amorphous Ti-Ta-Al-O (cation ratio Ti:Ta:Al = 43:40:17) / ML-DFT (r2SCAN) (remark: a learned potential made the glass) / dielectric constant κ (static): 19.7
amorphous W-Ti-O (cation ratio W:Ti = 75:25) / ML-DFT (r2SCAN) (remark: a learned potential made the glass) / dielectric constant κ (static): 13.6
amorphous Si25.1Zr8.9Ca6.5O29.8N29.8 / ML-DFT (r2SCAN) (remark: a learned potential made the glass) / dielectric constant κ (static): 12.0
amorphous Ta-B-O (cation ratio Ta:B = 64:36) / ML-DFT (r2SCAN) (remark: a learned potential made the glass) / dielectric constant κ (static): 13.0
amorphous N80Zr13Si7 oxide / ML-DFT (r2SCAN) (remark: a learned potential made the glass) / dielectric constant κ (static): 8.0
amorphous Zn32Te47As21 / ML-DFT (r2SCAN) (remark: a learned potential made the glass) / dielectric constant κ (static): 18.2
amorphous La-P-O (cation ratio La:P = 60:40) / ML-DFT (r2SCAN) (remark: a learned potential made the glass) / dielectric constant κ (static): 15.6
amorphous indium-germanium-sulfur (33 at.% In, 17 at.% Ge and 50 at.% S) / ML-DFT (r2SCAN) (remark: a learned potential made the glass) / dielectric constant κ (static): 21.9
amorphous La64N20Au16 at 2.222 g/cm³ / ML-DFT (r2SCAN) (remark: a learned potential made the glass) / dielectric constant κ (static): 19.1
amorphous Hf75Y15Al10 oxynitride with 50% N / ML-DFT (r2SCAN) (remark: a learned potential made the glass) / dielectric constant κ (static): 22.7
amorphous Si22.3B7.5Ta6.1O50N14.1 / ML-DFT (r2SCAN) (remark: a learned potential made the glass) / dielectric constant κ (static): 6.15
amorphous Si-Nb-O (cation ratio Si:Nb = 52:48) / ML-DFT (r2SCAN) (remark: a learned potential made the glass) / dielectric constant κ (static): 9.2
amorphous La-Y-Nb-O (cation ratio La:Y:Nb = 39:33:28) / ML-DFT (r2SCAN) (remark: a learned potential made the glass) / dielectric constant κ (static): 22.5
amorphous Hf-Ta-La-Ti-O (cation ratio Hf:Ta:La:Ti = 73:12:8:7) / ML-DFT (r2SCAN) (remark: a learned potential made the glass) / dielectric constant κ (static): 20.1
amorphous La-Zr-Si-O (cation ratio La:Zr:Si = 64:25:11) / ML-DFT (r2SCAN) (remark: a learned potential made the glass) / dielectric constant κ (static): 23.2
amorphous Ti-Sr-La-O (cation ratio Ti:Sr:La = 65:21:14) / ML-DFT (r2SCAN) (remark: a learned potential made the glass) / dielectric constant κ (static): 22.7